Within ML-r2SCAN+U, Ni2SO4 (No. 70) is found to have a predicted band gap of 2.69 eV.
O2RuF5 (No. 71) was studied in ML-r2SCAN+rVV10, where its formation energy equals -1.38 eV/atom.
Within ML-r2SCAN meta-GGA, Ga2ZnPt5 (No. 65) is found to have a formation energy of -0.59 eV/atom.
Within ML-r2SCAN+rVV10, a (11-20)-oriented surface of ReHfRb2O6 (No. 166) is found to have a surface energy of 0.85 J/m2.
Within ML-r2SCAN+rVV10 with HSE06 band edges, the N_Se defect in ScAgP2Se6 (No. 163) (remark: further charges may be stable) is found to have a transition level above valence band (0/-1) of 0.35 eV.
Within ML-r2SCAN+rVV10, Bi2Se3 monolayer in contact with Co(10-10) is found to have a unrelaxed work of separation of 3.24 J/m².
Within ML-r2SCAN+D3, amorphous Se0.43As0.21Sb0.2Al0.16 (remark: a learned potential made the glass) is found to have a formation energy of -0.34 eV/atom.
Within ML-r2SCAN meta-GGA, Fe4Mg2Si2H2O11 (No. 5) is found to have a formation energy of -2.11 eV/atom.
Fe5MgO6 (No. 185) was studied in ML-HSE06 hybrid DFT, where its predicted band gap equals 1.93 eV.
The (110) surface of CrRh2Ga8 (Cmmm) was studied in ML-r2SCAN meta-GGA, where its surface energy equals 1.10 J/m2.
Within ML-r2SCAN meta-GGA, CuMnTe4 (No. 10) is found to have a shear modulus of 15.1 GPa.
Within ML-r2SCAN+rVV10, Os(0001) on Li2CO3(001) (zabuyelite structure) (remark: this method failed a lab check) is found to have a work of separation of 0.46 J/m².
Within ML-r2SCAN+rVV10, amorphous Hf0.85Mg0.15O1.85 (remark: a learned potential made the glass) is found to have a density of 8.91 g/cm³.
Cr2YC2 (No. 70) was studied in ML-r2SCAN meta-GGA, where its mean linear thermal expansion at 300 K equals 6.3 ppm/K.
Within ML-r2SCAN meta-GGA, BiIn5Nb9O20 (No. 74) is found to have a shear modulus of 47.0 GPa.
a cubic PdCu3(110) contact to trigonal La2O3(0001), fit 3 was studied in ML-r2SCAN+rVV10 with HSE06 band edges (remark: this method failed a lab check), where its electron barrier equals 2.29 eV.
Within ML-r2SCAN+rVV10, a stack of two Nb3TeBr7 monolayers (remark: this method failed a lab check) is found to have a work of separation of 0.247 J/m².
Within ML-r2SCAN+rVV10 with HSE06 band edges, cubic LaN(100) covered by orthorhombic PdSe2(001) is found to have a valence offset (film less substrate) of 0.04 eV.
the interface of β-Al0.75In0.5Ga0.75O3 with β-Al1.25In0.5Ga0.25O3 (substrate: β-Ga2O3(010)) was studied in an ML model of a dielectric-dependent hybrid + SOC (remark: this method failed a lab check), where its electron barrier from the first layer into the second equals 0.46 eV.
The interchange of one Ga atom and one B atom in GaFe24B4Au3 (No. 123) (charge: 0) was studied in ML-r2SCAN meta-GGA, where its energy to exchange two nearby atoms equals 0.59 eV.
amorphous Ta0.79Si0.21O2.4 was studied in ML-r2SCAN+rVV10 (remark: a learned potential made the glass), where its Young's modulus equals 84 GPa.
Within ML-HSE06 + SOC, the interface of ZnTe with InAlAs (87.5% In) (substrate: InP(001)) (remark: this method failed a lab check) is found to have an electron barrier from the first layer into the second of -1.42 eV.
Rh21Ru6Mn3Ta4Zr12 (No. 123) was studied in ML-r2SCAN meta-GGA, where its shear modulus equals 84 GPa.
MoP on Si(001), with segregated Sb was studied in ML-r2SCAN with HSE06 band edges (remark: this method failed a lab check), where its electron barrier equals 0.39 eV.